# Approximate values from a learned model (not first-principles results)

Hf4Ir2N3O9 in P21/c; ML-r2SCAN+rVV10; estimated VBM–CBM gap: 0.00 eV
Na<sub>14</sub>Mn<sub>2</sub>O<sub>9</sub> in P-3, #147; ML-r2SCAN+U and HSE06; low-frequency dielectric constant: 7.5
PdAs<sub>2</sub> on a H-terminated diamond (100) substrate; ML-r2SCAN with HSE06 band edges (remark: this method failed a lab check); n-type Schottky barrier: 4.91 eV
Ca<sub>8</sub>Al<sub>4</sub>NiAu<sub>7</sub> in R-3m, #166; ML-r2SCAN; estimated VBM–CBM gap: 0.00 eV
amorphous As87Y10Al3 oxynitride with 23% N; ML-r2SCAN (remark: a learned potential made the glass); energy of formation: -1.68 eV/atom
Cu<sub>2</sub>CaSiSe<sub>4</sub> in Pmn2<sub>1</sub>, #31, Mn substitutional on Si; ML-HSE06 (remark: further charges may be stable); ε(-/0) − E<sub>v</sub>: 0.46 eV
melt-quenched amorphous Ge<sub>0.44</sub>Te<sub>0.28</sub>Se<sub>0.18</sub>Sb<sub>0.1</sub>; ML-r2SCAN with HSE06's shift (remark: a learned potential made the glass; this method failed a lab check); estimated Tauc-plot optical bandgap: 0.46 eV
Ti<sub>2</sub>AlC (0001) (P6<sub>3</sub>/mmc) on a HfGeO<sub>4</sub> (112) (I4<sub>1</sub>/a) substrate; ML-r2SCAN+rVV10 with HSE06 band edges (remark: this method failed a lab check); n-type Schottky barrier: 1.60 eV
NbPd<sub>3</sub> on a Si (111) substrate, with Ti segregation; ML-r2SCAN with HSE06 band edges (remark: this method failed a lab check); n-type Schottky barrier: 0.54 eV
chalcopyrite lithium aluminum telluride, Si substitutional on Al; ML-DD-RSH-CAM (remark: further charges may be stable); ε(0/+) − E<sub>v</sub>: 2.25 eV
Ba<sub>2</sub>CaZnSe<sub>2</sub>O<sub>2</sub> in R3m, #160, migration of the Zn vacancy, ion charge: 2, path: the easiest; ML-HSE06 on a learned potential's paths; E<sub>m</sub>: 1.18 eV
Pb2AcPaSe6 in R3; ML-r2SCAN+rVV10; hole effective mass m<sub>p</sub>*: 1.30 m₀